Machine-learned estimates follow: all values approximate what the named method would give, and none is a calculation or measurement. Some random noise has been added.

The predicted sequential binding energy (energy with which the preformed neutral cluster holds one further neutral interstitial) for a single Pd interstitial trapped by a complex of one vacancy and two Mg on adjoining lattice sites in Ge (Fd-3m), using estimated HSE06, is 2.0 eV.
The pair binding energy (neutral charge states, negative if unbound) obtained with estimated HSE06 for the nearest-neighbour pair of Ca at a site normally held by Si and interstitial Mn in SiGe is 2.0 eV.
Estimated HSE06 predicts the interstitial-to-cluster binding energy for the dopant-decorated vacancy Zn4V in silicon after capturing an interstitial Mn atom (remark: all defects neutral) to be 1.7 eV.
Question: For Sb at a site normally held by Si with S occupying one Ge site as its nearest neighbour in SiGe (F-43m), what is the pair binding energy (neutral charge states, negative if unbound) in estimated HSE06? Answer: about 0.9 eV.
Turning to a complex of a single B atom replacing Ge and Mo at a site normally held by Ge at nearest-neighbour separation in Ge (Fd-3m) (remark: all defects neutral), the estimated HSE06 defect-defect binding energy amounts to 0.1 eV.
The estimated HSE06 result for the defect-pair binding energy (all species neutral, positive for attraction) of SiGe, ordered as zinc blende (the real alloy is random) with H substituting for Si sitting right next to one Ru atom in place of a host Ge atom is about 1.7 eV.
The estimated HSE06 result for the association energy (energy released on pairing, with all species neutral) of a complex of Pt at an interstitial site and a substitutional C atom at nearest-neighbour separation in Si is about 0.1 eV.
The estimated HSE06 functional places the neutral binding energy (referenced to the two isolated neutral defects, positive if pairing is favoured) for Ag occupying one Ge site and an interstitial Ta atom side by side in SiGe (F-43m) at 1.8 eV.
With exchange and correlation described by estimated HSE06, the association energy (energy released on pairing, with all species neutral) for a single Re atom replacing Si and Sc occupying one Si site side by side in Si (Fd-3m) is 2.28 eV.
Estimated HSE06 | the Sc_Si substitutional defect with an interstitial Ag atom as its nearest neighbour in SiGe, ordered as zinc blende (the real alloy is random) | neutral-state binding energy | 1.7 eV
[estimated HSE06] The binding energy (cost of moving the two defects far apart, all species neutral) for a defect pair in SiGe, ordered as zinc blende (the real alloy is random) with O at a site normally held by Ge next to interstitial F is about 2.37 eV.
In estimated HSE06, the defect-defect binding energy associated with interstitial Li adjacent to B on the Ge sublattice in SiGe (F-43m) (remark: all defects neutral) is about 1.14 eV.
Turning to SiGe containing Al on the Ge sublattice and B occupying one Si site as nearest neighbours (remark: all defects neutral), the estimated HSE06 defect-pair binding energy amounts to 0.1 eV.
